A fitted model's guesses for real and hypothetical materials

* CdNiO₂ (R-3m), O vacancy hopping, ion charge: -2, path: the easiest: ML-r2SCAN+U on a learned potential's paths barrier height for migration 1.49 eV
* Mg₂TaSe₃ (P-1): ML-r2SCAN+rVV10 enthalpy of formation -1.12 eV/atom
* ThAuIn₅ (P4/mmm): ML-r2SCAN intraband plasma frequency 5.26 eV
* Mo3Te5 (Cm), (31-2) surface: ML-r2SCAN+rVV10 surface energy γ 0.39 J m-2